Within ML-r2SCAN+rVV10 with HSE06 band edges, cubic MgSe(100)/hexagonal Li₃As(0001) is found to have a valence-band edge of MgSe above that of Li₃As of -1.47 eV.
Within ML-r²SCAN, amorphous Fe73P18Si9 (remark: a learned potential made the glass) is found to have an E_form of -0.14 eV/atom.
An arsenic-on-sulfur antisite (As_S) in ZnGa₄As₄S (space group R3m) was studied in ML-HSE06 (remark: further charges may be stable), where its (0/-) acceptor level above the valence band equals 0.01 eV.
monoclinic HfS₃(001) deposited on antifluorite K₂Te(111) was studied in ML-r2SCAN+rVV10 (remark: this method failed a lab check), where its ideal work of separation equals 0.23 J/m2.